These calculated values have been blurred a little, so none is exact

{"formula": "GaAs", "case": "Zn_Ga-Se_As associate", "xc": "approximate HSE06", "pair binding energy for neutral defects (energy cost of separating the pair) [eV]": 2.21}
{"formula": "4H-SiC", "sg": "P63mc", "case": "S on C's site next to interstitial O", "xc": "approximate HSE06", "pair binding energy for neutral defects (energy cost of separating the pair) [eV]": 3}